Estimated by a model fitted to DFT

| formula | space group | system | theory | remark | result |
|---|---|---|---|---|---|
| 4H-SiC | P63mc | Co on C's site next to Mg on Si's site | ML-predicted HSE06 | shallow levels aren't counted | transition level above valence band (-1/-2) 2.53 eV |
| HfO2 | Pca21 | Be on Hf's site next to Y on Hf's site | surrogate HSE06 | shallow levels aren't counted | transition level above valence band (-1/-3) 1.87 eV |